Machine-learning estimates, not calculations

Compound	Method	Work of separation W_sep [J m-2]
AgScSe2 (10-14)/CuBSe2 (110) junction	surrogate r²SCAN+rVV10	0.62
Hf2Si (001)/Nb2B3 (010) junction	surrogate r²SCAN+rVV10	4.7